Estimated by a model fitted to DFT

1. 4H-SiC, defect pair of a C vacancy defect and vanadium in an interstitial position: ML-predicted HSE06 hybrid DFT (remark: shallow levels aren't counted) transition level below conduction band (+2/+1) 2.27 eV
2. zinc-blende GaAs [F-43m], Mg_Ga-N_i complex: surrogate HSE06 (remark: shallow levels aren't counted) distance of the -1/-2 level below the conduction band 0.22 eV
3. beta-Si3N4 [P63/m], one Sr atom in place of a host Si atom paired with interstitial Na at nearest-neighbour distance: ML-predicted HSE06 (remark: shallow levels aren't counted) depth of the +1/0 level below the CBM 4.73 eV
4. α-Al2O3, Ca_Al-F_i pair: estimated HSE06 (remark: shallow levels aren't counted) -1/-2 thermodynamic level below the CBM 5.64 eV
5. wurtzite GaN, Ca on Ga's site next to Cu on Ga's site: ML-estimated HSE06 (remark: shallow levels aren't counted) E_C − ε(-2/-3) 0.82 eV
6. monoclinic ZrO2 [P21/c], Ge on Zr's site next to Si on Zr's site: estimated HSE06 (remark: shallow levels aren't counted) depth of the -3/-4 level below the CBM 0.01 eV
7. cubic diamond (C), interstitial H next to interstitial Li: surrogate HSE06 (remark: shallow levels aren't counted) transition level below conduction band (+2/+1) 5.14 eV
8. monoclinic HfO2, In substituting for Hf paired with substitutional P on the O sublattice: ML-estimated HSE06 (remark: shallow levels aren't counted) transition level below conduction band (+2/-2) 2.97 eV
9. α-quartz SiO2 [P3221], vacant Si site in the first coordination shell of the Cr_i defect: ML-estimated HSE06 (remark: shallow levels aren't counted) transition level below conduction band (-2/-3) 0.61 eV
10. bixbyite In2O3 [Ia-3], nearest-neighbor pair of potassium at an indium site and iron on the indium site: estimated HSE06 (remark: shallow levels aren't counted) 0/-1 level below the conduction band minimum 1.71 eV
11. zinc-blende GaP [F-43m], Ge on the Ga sublattice and a single Te atom replacing P on neighbouring sites: surrogate HSE06 (remark: shallow levels aren't counted) transition level below conduction band (+2/0) 0.2 eV
12. zincite (ZnO), Al on Zn's site next to Ti on Zn's site: ML-predicted HSE06 (remark: shallow levels aren't counted) +3/+2 transition level relative to the CBM (downward) 0.64 eV
13. hafnon, HfSiO4, B_Si-Sc_Hf pair: surrogate HSE06 (remark: shallow levels aren't counted) distance of the 0/-1 level below the conduction band 5.88 eV
14. cubic BN, first-neighbour pair formed by Fe at a site normally held by B and one Sn atom in place of a host B atom: ML-HSE06 (remark: shallow levels aren't counted) ε(+2/+1) measured down from the conduction band edge 5.64 eV
15. hexagonal La2O3 [P-3m1], C_La-V_O pair: ML-HSE06 (remark: shallow levels aren't counted) distance of the +1/-1 level below the conduction band 1.55 eV
16. zinc-blende BAs, Si occupying one B site adjacent to a single Ti atom replacing B: surrogate HSE06 (remark: shallow levels aren't counted) ε(+1/0) measured down from the conduction band edge 0.08 eV
17. fluorite CaF2, single Y atom replacing Ca directly beside W on the Ca sublattice: ML-predicted HSE06 (remark: shallow levels aren't counted) transition level below conduction band (-1/-2) 0.79 eV
18. HfZrO4 [Pc], Si substituting for Zr paired with a Fe_i interstitial, an ordered alloy: ML-predicted HSE06 (remark: shallow levels aren't counted) charge transition level (+3/+2) below the conduction band minimum 3.6 eV
19. β-Ga2O3, complex of a single Mo atom replacing Ga and one O atom in an interstitial position at nearest-neighbour separation: ML-estimated HSE06 (remark: shallow levels aren't counted) depth of the 0/-1 level below the CBM 1.1 eV